Rough figures, taken from calculations and perturbed at random

approximate HSE06 gives a complex of a Sc atom occupying a Mg site and the O vacancy in rock-salt MgO a transition level above valence band (+2/+1) of 2.86 eV. approximate HSE06 gives a vacancy of Ga next to interstitial H in beta-Ga2O3 (C2/m) (remark: v_Ga–H_i can rearrange into a lower defect; v_Ga can rearrange into a lower defect) a binding energy (positive if they attract) (between neutral defects) of 3.43 eV. approximate HSE06 gives a complex of substitutional lithium on the aluminum sublattice and lithium at an aluminum site in wurtzite AlN (remark: Li_Al–Li_Al(-4) may not be converged; Li_Al–Li_Al can rearrange into a lower defect) a E(-3/-4) − E_VBM of 4.01 eV. approximate r2SCAN gives beryllium migration by the interstitial mechanism in TiO2 (P42/mnm) (rutile, charge +2) a kinetic barrier to long-range diffusion (along [0 0 1]) of 0.5 eV. approximate HSE06 predicts that a V_Cu vacancy beside substitutional N on the O sublattice in cuprite Cu2O (remark: the host may rearrange around v_Cu(0)) has a binding energy (positive if they attract) (between neutral defects) of -0.07 eV. approximate HSE06 predicts that P on Si's site next to Zr on Si's site in α-quartz SiO2 (P3221) (remark: the host may rearrange around P_Si–Zr_Si(-1)) has a binding energy (positive if they attract) (P_Si(-1) + Zr_Si(0) → P_Si–Zr_Si(-1)) of 1.12 eV. approximate HSE06 gives Al on Zn's site in ZnTe (F-43m) (remark: at or just beyond a band edge in HSE06) a ε(+1/-1) referenced to the valence band edge of 2.74 eV. approximate r2SCAN gives S migration by the vacancy mechanism in AlAs (F-43m) (zinc-blende, on As's site, paired with a vacancy of As, charge +2) (remark: The guest and the vacancy have formal charges of one sign, so they may repel, and be kept together only by the definition) a diffusion barrier (in all three dimensions) of 2.28 eV. approximate HSE06 predicts that the nearest-neighbour configuration of La on the Hf sublattice and the V_O defect in monoclinic HfO2 has a transition level above valence band (+1/0) of 3.74 eV. approximate HSE06 predicts that the Al_Zr-Cl_O pair in monoclinic ZrO2 (P21/c) has an energy released by the reaction Al_Zr(-1) + Cl_O(+1) → Al_Zr–Cl_O(0) of 1.92 eV. approximate HSE06 predicts that N in place of one B atom next to substitutional N on the B sublattice in h-BN has an association energy for N_B(0) + N_B(0) → N_B–N_B(0) of -0.12 eV. approximate HSE06 predicts that Zn replacing an Y atom in cubic Y2O3 (Ia-3) has a ε(0/-1) above the valence band maximum of 0.73 eV.